Properties predicted by machine learning.

ML-HSE06 + SOC run on InAs/Hg0.4375Zn0.25Mg0.3125S0.3125Se0.6875 heterojunction, strained to Zn0.125Cd0.875Se (001) (remark: this method failed a lab check) finished: hole barrier from the first layer into the second = 0.77 eV
an ML model of a dielectric-dependent hybrid + SOC run on LaGaO3/Ba0.5Pb0.5Hf0.75Ti0.25O3 heterojunction, strained to KTaO3 (001) (remark: this method failed a lab check) finished: hole barrier from the first layer into the second = -0.72 eV
ML-r²SCAN run on a-SiO2/(Sn,Ge)Ox/a-HfO2 (Sn:Ge = 75:25 in the interlayer) (remark: a learned potential made the glass; this method failed a lab check; the HfO2 is largely crystalline) finished: threshold shift = -0.036 V
ML-HSE06 run on Cs6RuAu2Br4Cl6 (space group C2/m) finished: electronic permittivity = 2.93
ML-r²SCAN run on Sc2NiGa6 (space group Fm-3m, No. 225), (111) facet finished: work function = 4.39 eV
ML-r²SCAN+rVV10 with HSE06 band edges run on Pm-3m RuAl(110) on P-4m2 AlInP2(100) [zincblende (110)] (remark: this method failed a lab check) finished: electron barrier = 0.85 eV
ML-r²SCAN with hybrid band edges run on amorphous GaYO3/GaSb stack (remark: a learned potential made the glass; this method failed a lab check) finished: electron barrier = 1.29 eV
ML-r²SCAN+rVV10 run on P42/mnm SnO2(100) on I4/mcm Cr5B3(112), fit 2 (remark: this method failed a lab check) finished: work of separation = 3.71 J/m²
ML-r²SCAN run on SrMg2O3 (space group P-3m1, No. 164), (01-12) facet finished: ionization potential = 4.01 eV
ML-r²SCAN with HSE06's shift run on melt-quenched amorphous Sn0.69Ga0.2Te0.11O1.9 (remark: a learned potential made the glass; this method failed a lab check) finished: estimated Tauc gap = 2.53 eV
ML-r²SCAN run on Ba6N3HBr2 (space group Cc) finished: shear modulus = 15.8 GPa
ML-r²SCAN run on Y2Rh5Ga4 (space group Fmmm, No. 69), (133) facet finished: work function = 4.17 eV
ML-HSE06 run on ZnZrN2 (space group Pna2_1, No. 33) finished: electronic permittivity = 6.00
ML-HSEsol run on In8Re(SbF6)7F6 (space group P-1, No. 2) finished: estimated band gap = 1.53 eV
ML-r²SCAN+rVV10 with HSE06 band edges run on P63/mmc Ti3Al(10-10) on I4mm BaSrTi2O6(100) [perovskite (110)] (remark: this method failed a lab check) finished: electron barrier = 0.06 eV
ML-r²SCAN+rVV10 with HSE06 band edges run on SrBiO3(011) on top of InGa3N4(010) [wurtzite (11-20)] finished: valence offset (film less substrate) = 0.18 eV
ML-r²SCAN run on amorphous Si62La33Mg5 oxide (remark: a learned potential made the glass) finished: formation energy = -3.21 eV/atom
ML-r²SCAN with HSE06 band edges run on CuInTeS (space group Cc, No. 9), I replacing Te (ITe) (remark: further charges may be stable) finished: transition level above valence band (+1/0) = 1.04 eV
ML-HSE06 run on CaCuGe3O8 (space group P-1, No. 2) finished: estimated band gap = 4.18 eV
ML-r²SCAN+rVV10 run on Ca5P3 (space group Cmcm), (010) surface finished: work function = 2.82 eV
ML-r²SCAN run on Ir (iridium) (space group Fm-3m, No. 225), dilute In impurity finished: heat of solution from its element = 0.51 eV
ML-r²SCAN run on Lu4TaP4 (space group C2/m, No. 12), (001) facet finished: surface energy = 1.30 J/m²
an ML model of a dielectric-dependent hybrid + SOC run on Ba0.5Pb0.5HfO3/LaGaO3 heterojunction, strained to KTaO3 (001) (remark: this method failed a lab check) finished: hole barrier from the first layer into the second = 0.56 eV
ML-r²SCAN+rVV10 with HSE06 band edges run on Al4CO4(110) on top of Ga2Te5(121) finished: valence offset (film less substrate) = -1.78 eV